Neural-network predictions for materials that may not exist.

K9CaPu2Nb2Te4O27 in Cm, Pu and K on each other's sites, charge: 0; ML-r2SCAN+U; site-exchange energy for two neighboring atoms: 1.99 eV
CuSiO3 in Pmma, Cu and Si on each other's sites, charge: 0; ML-r2SCAN+rVV10; site-exchange energy for two neighboring atoms: 3.16 eV